{"formula": "ReRu6Ca5", "sg": "Cmmm", "case": "(221) surface", "xc": "ML-RPBE", "adsorption energy of H by RPBE [eV]": -0.78}
{"formula": "tetragonal MnMoTa4 (111)", "sg": "P4/mmm", "xc": "ML-DFT-r2SCAN", "adsorption energy of C by r2SCAN [eV]": 0.59}
{"formula": "orthorhombic GaLa5Sc2 (221)", "sg": "Cmmm", "xc": "an ML model of the study of adsorption in HSE06+D4 (starting from r²SCAN's structures)", "adsorption energy of H by HSE06+D4 [eV]": -1.17}
{"formula": "NiSnTe3", "sg": "P21/m", "case": "(100) surface", "xc": "ML-RPBE", "adsorption energy of H by RPBE [eV]": 0.47}